Estimated by a model fitted to DFT

Crystal  Space group  Case  Theory  Remark  Result
wurtzite BeO  -  C on O's site next to interstitial Cl  surrogate HSE06  shallow levels aren't counted  E(-1/-3) − E_VBM 7.75 eV
sapphire (Al2O3)  -  F-on-O substitution with Be at a site normally held by Al as its nearest neighbour  ML-HSE06  -  binding energy with the Fermi level at the valence band's top -0.31 eV
wurtzite GaN  P63mc  nearest-neighbour configuration of the V_N defect and a single Si atom replacing Ga  ML-estimated HSE06  shallow levels aren't counted  E(+1/0) − E_VBM 2.63 eV
zinc-blende BN  -  nearest-neighbour configuration of the Li_B substitutional defect and one In atom in place of a host B atom  surrogate HSE06  -  complex binding energy, In_B(0) + Li_B(-1) → In_B–Li_B(-1) 0.68 eV
C  Fd-3m  complex of substitutional palladium on the carbon sublattice and a H_i interstitial  surrogate HSE06  -  binding energy, neutral complex from neutral partners 2.22 eV
InGaZnO4  P2/m  W-on-In substitution with the Sr_Ga substitutional defect as its nearest neighbour, an ordered alloy  surrogate HSE06  -  pair binding energy (Sr_Ga(-1) + W_In(+1) → Sr_Ga–W_In(0)) 0.36 eV
4H-SiC  -  P on the Si sublattice in the first coordination shell of one Li atom in an interstitial position  surrogate HSE06  -  binding energy (positive if they attract) (P_Si(+1) + Li_i(-1) → P_Si–Li_i(0)) 0.97 eV
monoclinic HfO2  -  interstitial In atoms [+1]  ML-estimated r2SCAN  -  long-range migration barrier 2.2 eV